formula, theory, remark, work of interfacial separation [J/m²]
film of NbN (10-10) [P-6m2] on BiI3 (0001) [R-3], ML-r²SCAN+rVV10, this method failed a lab check, 0.24
"Fm-3m La(110) on Cmcm TiGe2(021), fit 3", ML-r²SCAN+rVV10, this method failed a lab check, 2.69
film of W2C (010) [Pbcn] on TiS2 (0001) [P-3m1], ML-r²SCAN+rVV10, this method failed a lab check, 2.18
film of PdSb2 (100) [Pa-3] on Bi2Se3O10 (100) [C2/c], ML-r²SCAN+rVV10, this method failed a lab check, 0.34
film of MgS (100) [Fm-3m] on YSi2 (001) [I4_1/amd], ML-r²SCAN+rVV10, this method failed a lab check, 0.53
"film of Sn (101) [I4_1/amd] on Si3Ge (110) [P-4m2] [diamond structure (100)], lattice match 2", ML-r²SCAN+rVV10, this method failed a lab check, 1.61
film of YAlO3 (110) [Pnma] on Si (100) [Fd-3m], ML-r²SCAN+rVV10, this method failed a lab check, 1.51
film of Hf2Ge (112) [I4/mcm] on MnO2 (110) [P4_2/mnm], ML-r²SCAN+rVV10, this method failed a lab check, 4.90
film of NaCl (100) [Fm-3m] on La (100) [Fm-3m], ML-r²SCAN+rVV10, this method failed a lab check, 0.47
Fm-3m NaF(100) on R-3m LaOF(0001), ML-r²SCAN+rVV10, this method failed a lab check, 0.42
"film of NbSe2 (0001) [P6_3/mmc] on SrMg2Sb2 (0001) [P-3m1], lattice match 2", ML-r²SCAN+rVV10, this method failed a lab check, 0.69
film of In (001) [I4/mmm] on RbSmSe2 (10-14) [R-3m], ML-r²SCAN+rVV10, this method failed a lab check, 0.51
film of HfO2 (010) [Pbca] on SrIn2P2 (0001) [P6_3/mmc], ML-r²SCAN+rVV10, this method failed a lab check, 1.26
film of AgCoO2 (10-10) [P6_3/mmc] on BaO (100) [Fm-3m], ML-r²SCAN+rVV10, this method failed a lab check, 0.65
film of NaAlF4 (010) [Cmcm] on KLaO2 (0001) [R-3m], ML-r²SCAN+rVV10, this method failed a lab check, 0.43
film of ZrO2 (100) [Pca2_1] on MgAu (100) [Pm-3m], ML-r²SCAN+rVV10, this method failed a lab check, 1.53
film of Fe (100) [Im-3m] on NdZn (110) [Pm-3m], ML-r²SCAN+rVV10, this method failed a lab check, 2.55
"film of LaGa2 (10-11) [P6/mmm] on MoO2 (10-1) [P2_1/c], lattice match 4", ML-r²SCAN+rVV10, this method failed a lab check, 1.89
Im-3m Mo(110) on P4/nmm CuTiAs(001), ML-r²SCAN+rVV10, this method failed a lab check, 3.78
P63/mmc WS2(0001) on I4/mcm CoSn2(110), ML-r²SCAN+rVV10, this method failed a lab check, 0.39
film of PtSi (100) [Pnma] on NdNO4 (001) [P2_1/c], ML-r²SCAN+rVV10, this method failed a lab check, 0.92
P4/mmm MnPd(110) on Immm Rb2PtS2(011), ML-r²SCAN+rVV10, this method failed a lab check, 0.82
film of LaB6 (111) [Pm-3m] on NiB (010) [Cmcm], ML-r²SCAN+rVV10, this method failed a lab check, 2.04
film of BN (111)B [F-43m] on SrZnF4 (112) [I4_1/a], ML-r²SCAN+rVV10, this method failed a lab check, 1.96